Approximate values from a learned model:

[ML-r²SCAN+rVV10 with HSE06 band edges] P63/mmc Sr(0001) on P4/nmm BaHCl(001) (remark: this method failed a lab check): n-type SBH = 0.3 eV
[ML-r²SCAN+rVV10] SnVS3 in No. 62: shear elastic modulus = 22 GPa
[an ML model of the study of adsorption in HSE06+D4 (starting from r²SCAN+rVV10's structures)] ScAl2N3 in No. 31, (120)-oriented surface: ΔE_ads of O (HSE06-D4) = 0.3 eV
[ML-r²SCAN] K2Ti2O5 in No. 12, temperature: 300: isotope-pure κ_ph at room temperature, averaged over directions (BTE, r2SCAN) = 2.6 W/m·K